an ML model of the study of a defect (r2SCAN, against HSE06's band edges) predicts that H_i in AlSb (No. 216) (remark: further charges may be stable) has a defect formation energy for a midgap Fermi level, minimized over the allowed atomic chemical potentials of 1.67 eV.
an ML model of the study of a defect (r2SCAN, against HSE06's band edges) predicts that H_i in Ca5S6Sn (No. 164) (remark: further charges may be stable) has a defect formation energy for a midgap Fermi level, minimized over the allowed atomic chemical potentials of 1.82 eV.
ML-r2SCAN with HSE06 band edges predicts that Ac on Al's site in Ca2Al2Hf2O9 (Pbcn) (in the growth that favours it most) (remark: further charges may be stable) has a defect formation enthalpy with the Fermi energy at midgap of 2.50 eV.
an ML model of the study of a defect (r2SCAN, against HSE06's band edges) gives Co_i in ordered Sc0.125Ga0.875N (No. 8) (remark: further charges may be stable) a defect formation energy for a midgap Fermi level, minimized over the allowed atomic chemical potentials of 3.61 eV.
ML-r2SCAN with HSE06 band edges predicts that V_P in MgP4 (No. 92) (defect formation energy minimized over growth conditions) (remark: further charges may be stable) has a defect formation enthalpy with the Fermi energy at midgap of 1.84 eV.
ML-r2SCAN with HSE06 band edges gives Cr_Ti in ordered Zr0.5Ti0.5O2 (No. 13) (defect formation energy minimized over growth conditions) (remark: further charges may be stable) a defect formation enthalpy with the Fermi energy at midgap of 0.32 eV.
ML-r2SCAN+rVV10 with HSE06 band edges predicts that H_i in Ba2Se4Si (No. 11) (defect formation energy minimized over growth conditions) (remark: further charges may be stable) has a defect formation enthalpy with the Fermi energy at midgap of 1.78 eV.
ML-r2SCAN+rVV10 with HSE06 band edges gives N_Te in La2MgTe5Zn (No. 36) (defect formation energy minimized over growth conditions) (remark: further charges may be stable) a defect formation enthalpy with the Fermi energy at midgap of 2.06 eV.
an ML model of the study of a defect (r2SCAN, against HSE06's band edges, with one trapped carrier's self-interaction removed) predicts that K_O in As2Ba3O6 (No. 2) (remark: further charges may be stable) has a defect formation energy for a midgap Fermi level, minimized over the allowed atomic chemical potentials of 2.30 eV.
ML-r2SCAN with HSE06 band edges predicts that P_i in P2S6Ti (No. 43) (defect formation energy minimized over growth conditions) (remark: further charges may be stable) has a defect formation enthalpy with the Fermi energy at midgap of 1.70 eV.
an ML model of the study of a defect (r2SCAN, against HSE06's band edges) predicts that Mg on Al's site in La3Al5O12 (C2221) (remark: further charges may be stable) has a defect formation energy for a midgap Fermi level, minimized over the allowed atomic chemical potentials of 0.17 eV.
an ML model of the study of a defect (r2SCAN, against HSE06's band edges) gives Hg_In in AlIn2P3 (No. 119) (remark: further charges may be stable) a defect formation energy for a midgap Fermi level, minimized over the allowed atomic chemical potentials of 0.45 eV.
ML-r2SCAN with HSE06 band edges predicts that V_O in Hf3O8Sr2 (No. 12) (defect formation energy minimized over growth conditions) (remark: further charges may be stable) has a defect formation enthalpy with the Fermi energy at midgap of -0.61 eV.
ML-r2SCAN with HSE06 band edges predicts that Nb_Sc in NbS4Sc (No. 13) (defect formation energy minimized over growth conditions) (remark: further charges may be stable) has a defect formation enthalpy with the Fermi energy at midgap of -0.04 eV.
an ML model of the study of a defect (r2SCAN, against HSE06's band edges) predicts that H_i in AgScSe2 (No. 141) (remark: further charges may be stable) has a defect formation energy for a midgap Fermi level, minimized over the allowed atomic chemical potentials of 1.85 eV.
an ML model of the study of a defect (r2SCAN+rVV10, against HSE06's band edges) gives Zn_i in Sb2Te3 (No. 12) (remark: further charges may be stable) a defect formation energy for a midgap Fermi level, minimized over the allowed atomic chemical potentials of 1.28 eV.
ML-r2SCAN+rVV10 with HSE06 band edges predicts that Br_Te in AlTe (No. 160) (defect formation energy minimized over growth conditions) (remark: further charges may be stable) has a defect formation enthalpy with the Fermi energy at midgap of 1.18 eV.
ML-r2SCAN with HSE06 band edges predicts that Sn_Bi in AlBiO3 (No. 161) (defect formation energy minimized over growth conditions) (remark: further charges may be stable) has a defect formation enthalpy with the Fermi energy at midgap of 1.83 eV.
ML-r2SCAN with HSE06 band edges predicts that P_Sc in O4PSc (No. 63) (defect formation energy minimized over growth conditions) (remark: further charges may be stable) has a defect formation enthalpy with the Fermi energy at midgap of 1.88 eV.
ML-r2SCAN with HSE06 band edges gives Cl_O in ordered Sr0.8Ca0.2O (No. 87) (defect formation energy minimized over growth conditions) (remark: further charges may be stable) a defect formation enthalpy with the Fermi energy at midgap of -0.16 eV.
ML-r2SCAN with HSE06 band edges gives P on Si's site in Ca3Si2P4 (P21/c) (in the growth that favours it most) (remark: further charges may be stable) a defect formation enthalpy with the Fermi energy at midgap of 0.64 eV.
ML-r2SCAN with HSE06 band edges predicts that H_i in GePtTi (No. 216) (defect formation energy minimized over growth conditions) (remark: further charges may be stable) has a defect formation enthalpy with the Fermi energy at midgap of 1.87 eV.
ML-r2SCAN with HSE06 band edges gives Cd_Zn in ordered Cd0.125Zn0.875Se (No. 216) (defect formation energy minimized over growth conditions) (remark: further charges may be stable) a defect formation enthalpy with the Fermi energy at midgap of 0.02 eV.
ML-r2SCAN+rVV10 with HSE06 band edges predicts that V_Zn in ordered ZnTe0.5Se0.5 (No. 122) (defect formation energy minimized over growth conditions) (remark: further charges may be stable) has a defect formation enthalpy with the Fermi energy at midgap of 0.85 eV.